The numbers that follow are not calculations or measurements: all are machine-learned estimates of what the specified method would give. Some random noise has been added.

The value we adopt for the ML-r2SCAN best-site segregation energy of a single B interstitial at the Ge(001) face beneath a layer of LaGa<sub>2</sub> (remark: an idealized interface) is -2.4 eV.
For a system consisting of an interface between PdSi and Ge(001) containing one Zn atom in an interstitial position (remark: an idealized interface), the ML-r2SCAN interfacial segregation energy (energy at the preferred interface site, taking the semiconductor interior as zero) is -2.69 eV.
Evaluating the minimum segregation energy (interface minus semiconductor interior, at the most favourable site) for the NiP (relaxed from COD 1537574)/Si(110) heterointerface hosting Be on a host lattice site (remark: an idealized interface) with ML-r2SCAN gives about -2.02 eV.
Using ML-r2SCAN, we find that the bulk-to-interface segregation energy for Bi on the Si sublattice at the interface between Ni<sub>3</sub>Sb (relaxed from COD 1537947) and Si(111) (remark: an idealized interface) is -0.7 eV.
Density functional theory with ML-r2SCAN puts the segregation energy per atom (most stable interface position minus a position inside the semiconductor) for a single Mo interstitial at an interface site in the Ca/Si(111) stack (remark: an idealized interface) at about -1.4 eV.
Based on ML-r2SCAN, the interface segregation energy (referenced to the dopant inside the semiconductor, negative if the best interface site attracts it) for vanadium at an interstitial site placed at the a-Al<sub>2</sub>Ti<sub>2</sub>O<sub>7</sub>-on-Si(001) interface (remark: an idealized interface; a learned potential made the glass) is estimated at about -0.49 eV.
We consider Sc<sub>3</sub>In on Si(110) with P substituting for Si at the interface (remark: an idealized interface), for which the ML-r2SCAN segregation energy (negative when the best interface site is more stable than a site inside the semiconductor) is -1.2 eV.
Method: ML-r2SCAN; property: best-site segregation energy (interface minus semiconductor interior); structure: an extra Fe atom between lattice sites located at the Si(110)/EuSi<sub>2</sub> (ThSi2 type) boundary (remark: an idealized interface); value: -2.7 eV.
The table lists the ML-r2SCAN interface segregation energy (lowest-energy interface site minus semiconductor bulk site) for the W interstitial at the Ge(111) face beneath a layer of NiSi<sub>2</sub> (fluorite type) (remark: an idealized interface) as -4.4 eV.
The dopant segregation energy (best interface site relative to the semiconductor interior, negative if the interface is preferred) obtained with ML-r2SCAN for Bi on a host lattice site sitting between the CaAg film and the Ge(001) surface (remark: an idealized interface) is -1.4 eV.
In this work, the segregation energy (negative when the best interface site is more stable than a site inside the semiconductor) for B at a site normally held by Si at the interface of Re on Si(111) (remark: an idealized interface) at the ML-r2SCAN level is -0.98 eV.
Note that the ML-r2SCAN solute segregation energy (energy with the dopant at its preferred interface site less that with it in the semiconductor) for substitutional In on the Ge site sitting between the Os (hcp) film and the Ge(111) surface (remark: an idealized interface) is -0.5 eV.
